Estimated by a model fitted to DFT

Calculations on trigonal Ta2C(10-10) on cubic TiN(100) with ML-estimated r2SCAN+rVV10 yield an ideal work of separation of 3.4 J m-2. With ML-estimated r2SCAN+rVV10, we obtain for AuCu3-type TmIn3(111) on rhombohedral ZnPtF6(01-12) (remark: this method failed a lab check: work of separation) an ideal work of separation of 2.2 J m-2. With ML-estimated r2SCAN+rVV10, we obtain for monoclinic CoGe(100) on α2-Ti3Al(10-10) an ideal work of separation of 4.3 J m-2. Calculations on P213 PdGa(110) on P-3m1 HfSe2(0001) with ML-estimated r2SCAN+rVV10 (remark: this method failed a lab check: work of separation) yield an ideal work of separation of 0.7 J m-2.